{"formula": "Ba3AgTaS6", "sg": "R-3c, rhombohedral", "xc": "ML-r2SCAN+rVV10", "linear pressure coefficient of E_g [meV/GPa]": -25}
{"formula": "InCr3Te4", "sg": "P63mc", "xc": "ML-r2SCAN+rVV10", "linear pressure coefficient of E_g [meV/GPa]": -56}
{"formula": "PdVF6", "sg": "R-3, rhombohedral", "xc": "ML-r2SCAN+U", "linear pressure coefficient of E_g [meV/GPa]": -9}
{"formula": "Ca2Ge3S8", "sg": "R-3m", "xc": "ML-r2SCAN+rVV10", "linear pressure coefficient of E_g [meV/GPa]": 2}